ML-r2SCAN+rVV10 gives Y2SiO5(11-1) (C2/c) covered by CuAl(001) (C2/m) (remark: this method failed a lab check) a work of separation of 1.40 J/m^2. ML-DFT-r2SCAN predicts that the (100) tetragonal F5Si3 surface (#140) has a WF of 4.55 eV.